Throughout this document, values are a machine-learned model's estimates of what the named functional would produce, not calculations or measurements. Some random noise has been added.

In this work, the pair dissociation energy (energy needed to split the neutral pair into isolated neutral defects) for the defect formed when a vacancy left by a missing Ti atom captures one O atom in an interstitial position in TiO2 (I41/amd) at the estimated HSE06 level is about 1.62 eV.
In the estimated r2SCAN description of one C atom in an interstitial position where W meets Ge(111) (remark: an idealized interface), the interface segregation energy (referenced to the dopant inside the semiconductor, negative if the best interface site attracts it) is -2.6 eV.
Within estimated HSE06, the binding energy (neutral pair relative to its separate neutral parts, positive if bound) for N occupying one O site and F at an interstitial site side by side in GeO2 (P42/mnm) comes to about 2.7 eV.
Note on Ag(001) on rutile-type IrO2(100) with 11.8 B atoms per square nanometre where the two meet (remark: this method has passed no lab check, and failed one on pairs that react): film-substrate work of separation (including relaxation, with the impurity remaining on the surface where it is more stable) with estimated r2SCAN+rVV10 is 2.28 J/m2.
Here the relaxed interfacial work of separation for the Ag(111)/MnP-type NiGe(111) boundary decorated with an amount of N equivalent to 0.45 ML (remark: not checked against measurements) is given by estimated r2SCAN as 0.86 J/m².
In the case of a single Au interstitial at the boundary between Si(110) and a film of PdSn3 (relaxed from COD 1536193) (remark: an idealized interface), the segregation energy (best interface site versus semiconductor bulk, negative values favour pile-up) from estimated r2SCAN is about -2.5 eV.
For interstitial Pt at the interface between ZrSi2 (C49) and Si(110) (remark: an idealized interface), the best-site segregation energy expected from estimated r2SCAN is -2.8 eV.
Within the estimated r2SCAN approximation, the interfacial dopant segregation energy for Zn at an interstitial site at the interface between Er and Si(001) (remark: an idealized interface) takes the value -3.4 eV.
For the relaxed work of separation (impurity left on the energetically preferred surface) for CuAu(101) in contact with TiSi2(010) (C49 structure) across an interface containing S at a dose of 2.4e14 cm^-2 (remark: not checked against measurements), the estimated r2SCAN value is 1.2 J/m2.
Estimated r2SCAN+rVV10 | a layer of TiN(001) on a substrate of TiO2-ended SrTiO3(001) (cubic perovskite structure) with 0.12 ML of Al sandwiched between them (remark: this method failed a lab check: a work of adhesion's change between two substrates) | work of separation (relaxed, with the impurity staying on whichever surface gives the lower energy) | about 1.4 J/m2
Using estimated HSE06, we find that the neutral binding energy (referenced to the two isolated neutral defects, positive if pairing is favoured) for Sn at a site normally held by Si and substitutional S on the C site side by side in 4H-SiC is 1.4 eV.
Entry for the H interstitial located at the Ge(111)/La (fcc) boundary (remark: an idealized interface): estimated r2SCAN interfacial segregation energy (energy at the preferred interface site, taking the semiconductor interior as zero) = -2.02 eV.
Note that the estimated HSE06 pair binding energy (energy of the isolated neutral defects minus that of the neutral pair) for Mn at an interstitial site directly beside W on a host lattice site in silicon is about 2.2 eV.
As for the first-neighbour pair formed by Se at a site normally held by O and an interstitial Li atom in BeO (P63mc) (remark: all defects neutral), the defect-pair binding energy with estimated HSE06 comes out at -0.1 eV.
Within the estimated r2SCAN+rVV10 approximation, the relaxed separation work (lower of the values for leaving the impurity on the film or on the substrate) for Ta(110) bonded to WSi2(101) (molybdenum disilicide structure) with 11.1 atoms/nm² of H in between (remark: this method has passed no lab check, and failed one on pairs that react) takes the value 2.8 J/m2.
What does estimated r2SCAN give for the segregation energy (energy change on moving the dopant from inside the semiconductor to its most stable interface site) of a single Zn atom replacing Si at the Si(001) face beneath a layer of NbC (rock salt) (remark: an idealized interface)? -1.9 eV.
Turning to Ru at an interstitial site and Re occupying one Be site in adjacent positions in the BeO lattice, the estimated HSE06 pair stabilization energy (energy saved by combining two neutral defects into a neutral complex) amounts to 0.45 eV.
